Estimates, from a fitted model

compound | ML-estimated E_g [electronvolts]
NaPPdSe₄, 1.68
Cu₃PS₁.₅₁Se₂.₄₉ (space group Pmn2₁, #31), 1.66
BaRe₀.₈Ag₀.₂H₉, 3.20
CdCo₂H₈N₄, 2.69
BaS₁₂SeSm₆Sr₃, 2.67
Na₂PbSe₄Zr, 1.34
BaZr0.99Sn0.01O3, 4.86
AlSb₂Se₅Tl, 1.34
Sn₀.₇₅Ge₀.₂₅Zr₂Se₆, 0.94
CrGe₁.₉Si₀.₁, 0.38
GeSe₀.₇₁O₀.₂₉, 1.45
Cl₃Gd₃MoO₆, 3.12
ZnNiCr4Se8, 0.86
KTbSe2, 3.02
CdIn₅S₂₂Sm₉, 2.18
ZnGa4As4S, 1.62
SrSc2Sn3O10, 4.51
Al₂S₃.₆CdSe₀.₄, 3.70
ClCu₆PSe₅, 1.71
CaFeP (space group Pnma, #62), 0.53
Li₆.₆₅Na₀.₃₅As₃Se₁₁, 1.74
As₄GeSnZn₂, 0.86
AgBi0.3Tl0.7Se2, 0.58
K2IrI6, 1.54